Estimated by a model fitted to DFT

surrogate r2SCAN+rVV10 gives rhombohedral Sb₂TeSe₂(0001) on an orthorhombic GeS(001) substrate a work of separation of 0.22 J m⁻². surrogate r2SCAN+rVV10 gives Pm-3m BaSnO3(100) on Pnma SrZrO3(010) a work of separation of 3.11 J m⁻². surrogate r2SCAN+rVV10 gives P63mc Ru7B3(10-10) on P4/mmm NbIr(101) a work of separation of 4.95 J m⁻². surrogate r2SCAN+rVV10 gives monoclinic TaAs₂(101̄) on a tetragonal CrO₂(100) substrate a work of separation of 1.14 J m⁻². surrogate r2SCAN+rVV10 predicts that orthorhombic Co₂Si(100) on an antifluorite Na₂Te(110) substrate (remark: this method failed a lab check: work of separation) has a work of separation of 1.19 J m⁻². surrogate r2SCAN+rVV10 predicts that α-Pt₂Si(112) on an orthorhombic Sc₂Te₃(001) substrate (remark: this method failed a lab check: work of separation) has a work of separation of 1.42 J m⁻². surrogate r2SCAN+rVV10 gives Ir(111)/TeO₂(101) (remark: this method failed a lab check: a work of adhesion's change between two substrates) a work of separation of 0.87 J m⁻². surrogate r2SCAN+rVV10 predicts that tetragonal AuI(001) on a marcasite-type OsSb₂(110) substrate has a work of separation of 0.31 J m⁻². surrogate r2SCAN+rVV10 gives Cr(110)/Hf-terminated HfB₂(0001) (remark: this method has passed no lab check, and failed one on pairs that react) a work of separation of 4.96 J m⁻². surrogate r2SCAN+rVV10 gives ilmenite-type CaSnO₃(0001) on a hexagonal WS₂(0001) substrate a work of separation of 0.46 J m⁻². surrogate r2SCAN+rVV10 gives CsCl-type YbPd(110) on a tetragonal Ta₄N₅(001) substrate a work of separation of 2.03 J m⁻². surrogate r2SCAN+rVV10 predicts that orthorhombic CrB(010) on a tetragonal TiAl(001) substrate has a work of separation of 6.77 J m⁻². surrogate r2SCAN+rVV10 gives hexagonal TiSe(101̄0) on a cubic RbAu(110) substrate (remark: this method failed a lab check: work of separation) a work of separation of 0.66 J m⁻². surrogate r2SCAN+rVV10 gives M'-GdTaO₄(010) on a monoclinic Ga₂O₃(100) substrate a work of separation of 0.59 J m⁻². surrogate r2SCAN+rVV10 gives cubic LaNi₂(110) on a β-W(110) substrate a work of separation of 4.23 J m⁻². surrogate r2SCAN+rVV10 predicts that fcc Au(111) on a cubic SrPd₂(110) substrate has a work of separation of 2.4 J m⁻². surrogate r2SCAN+rVV10 gives cubic TiN(100) on a cubic LaMg₂(110) substrate a work of separation of 1.69 J m⁻². surrogate r2SCAN+rVV10 predicts that tetragonal YSi₂(103) on an emplectite BiCuS₂(001) substrate (remark: this method failed a lab check: work of separation) has a work of separation of 1.02 J m⁻². surrogate r2SCAN+rVV10 predicts that tetragonal CuAu(101) on a hexagonal NbB₂(101̄1) substrate has a work of separation of 2.57 J m⁻². surrogate r2SCAN+rVV10 gives Ru(0001)/B-terminated TaB₂(0001) (remark: this method has passed no lab check, and failed one on pairs that react) a work of separation of 4.64 J m⁻². surrogate r2SCAN+rVV10 predicts that Fm-3m Al(111) on Pm-3m FeRh(100) has a work of separation of 3.82 J m⁻². surrogate r2SCAN+rVV10 gives monoclinic TaSe₃(101̄) on a L21 Co₂FeAl(111) substrate a work of separation of 1.87 J m⁻². surrogate r2SCAN+rVV10 gives monoclinic Pd₇Se₂(001) on a hexagonal Hf₅Ge₃(101̄0) substrate a work of separation of 4.07 J m⁻². surrogate r2SCAN+rVV10 predicts that trigonal Tm₂O₂S(0001) on an orthorhombic ZnSb(001) substrate has a work of separation of 0.85 J m⁻².